Machine-learning estimates, not calculations

Within ML-HSE06, Zr in place of one In atom next to an extra, interstitial N atom in bixbyite In2O3 (Ia-3) is found to have a fixed-charge binding energy for Zr_In(+1) + N_i(-1) → Zr_In–N_i(0) of 1.06 eV.

The 1NN complex of one F atom in place of a host O atom with the Be_Ge substitutional defect in rutile GeO2 was studied in surrogate HSE06, where its pair binding energy (Be_Ge(-2) + F_O(+1) → Be_Ge–F_O(-1)) equals 1.56 eV.

Within ML-estimated HSE06, a nearest-neighbor pair of Sc on the Mo site and Sb in place of one Mo atom in bulk 2H-MoS2 is found to have a binding energy of the -3 complex of -0.71 eV.

I on N's site next to S on N's site in wurtzite GaN (P63mc) was studied in ML-HSE06, where its binding energy evaluated at the valence band's top equals -0.75 eV.

Within surrogate HSE06, Mn occupying one Ga site directly beside the Al_Ga substitutional defect in In0.5Ga0.5As, with In and Ga in alternate (001) planes (the real alloy is mostly random) is found to have a binding energy of the complex formed via Al_Ga(0) + Mn_Ga(-1) → Al_Ga–Mn_Ga(-1) of 0.02 eV.

One Lu atom in place of a host Ce atom with Ni occupying one Ce site as its nearest neighbour in ceria (CeO2) (Fm-3m) was studied in estimated HSE06, where its binding energy when E_F lies at mid-gap equals 0.02 eV.

Br at a site normally held by O immediately neighbouring the Be-on-Mg substitution in rock-salt MgO was studied in estimated HSE06, where its binding energy, neutral complex from neutral partners equals 1.97 eV.

Within estimated HSE06, the N_Si-S_C pair in 4H-SiC (P63mc) is found to have a fixed-charge binding energy for N_Si(+1) + S_C(+2) → N_Si–S_C(+3) of -0.47 eV.

Within ML-predicted HSE06, Nb on the Ga sublattice adjacent to In substituting for Ga in monoclinic Ga2O3 is found to have a binding energy (positive if they attract) (Fermi level at the conduction band's bottom) of 0.04 eV.

A complex of a Te atom occupying an O site and a C_i interstitial in monoclinic ZrO2 was studied in ML-HSE06, where its complex binding energy with E_F at the host's own trapped hole's level equals -3.17 eV.

Cu at a site normally held by Hf immediately neighbouring Al at a site normally held by Hf in monoclinic HfO2 was studied in estimated HSE06, where its binding energy (positive if they attract) (Al_Hf(0) + Cu_Hf(+1) → Al_Hf–Cu_Hf(+1)) equals 1.17 eV.

The Al_Zn-N_O pair in wurtzite ZnO (P63mc) was studied in ML-estimated HSE06, where its binding energy for Al_Zn(+1) + N_O(0) → Al_Zn–N_O(+1) equals 0.03 eV.

Within ML-predicted HSE06, Ag on Si's site next to interstitial N in silicon is found to have a binding energy with the Fermi level at mid-gap of 1.45 eV.

A complex of a C atom at an interstitial site and a Ti interstitial in tetragonal SrTiO3 was studied in ML-predicted HSE06, where its energy lowering upon pairing, C_i(-1) + Ti_i(+2) → C_i–Ti_i(+1) equals 1.05 eV.

Within ML-predicted HSE06, La on Si's site next to Sn on Hf's site in zircon-type HfSiO4 is found to have a reaction energy gain for La_Si(+2) + Sn_Hf(0) → La_Si–Sn_Hf(+2) of 0.56 eV.

The nearest-neighbour configuration of the Sn-on-In substitution and interstitial H in InGaZnO4 (P2/m) (an ordered alloy) was studied in estimated HSE06, where its binding energy (positive if they attract) (Fermi level at the valence band's top) equals -0.39 eV.

A nearest-neighbor pair of a nickel interstitial and a Ga_As substitution in zinc-blende GaAs was studied in estimated HSE06, where its neutral complex dissociation energy equals 1.06 eV.

Fe on Zn's site next to a vacancy of Te in zinc-blende ZnTe was studied in ML-HSE06, where its equilibrium binding energy at the valence band's top equals 0.13 eV.

One H atom in an interstitial position with an extra Be atom between lattice sites as its nearest neighbour in diamond-cubic Ge was studied in ML-HSE06, where its binding energy of the neutral pair equals 1.67 eV.

The first-neighbour pair formed by H at an interstitial site and a single Sn atom replacing Si in beta-Si3N4 was studied in estimated HSE06, where its pair binding energy for a Fermi level at the valence band's top equals 0.1 eV.

Within ML-estimated HSE06, interstitial Fe next to interstitial N in SiGe, ordered as zinc blende (the real alloy is random) is found to have a binding energy (Fermi level at mid-gap) of 1.01 eV.

Li on Zr's site next to interstitial Ni in ZrSiO4 (I41/amd) was studied in estimated HSE06, where its energy gain upon Li_Zr(-3) + Ni_i(+1) → Li_Zr–Ni_i(-2) equals 2.35 eV.

Substitutional Ta on the Ca site with interstitial Cl as its nearest neighbour in fluorite CaF2 was studied in surrogate HSE06, where its pair binding energy at total charge +1 equals 1.79 eV.

Within surrogate HSE06, the nearest-neighbour configuration of the N-on-O substitution and Sc on the Si sublattice in alpha-quartz SiO2 (P3221) is found to have a binding energy (positive if they attract) (N_O(+1) + Sc_Si(+1) → N_O–Sc_Si(+2)) of 2.99 eV.